Within ML-r²SCAN, Au2Zn8Sn intermetallic (C2/m) is found to have an estimated band gap of 0.0 eV.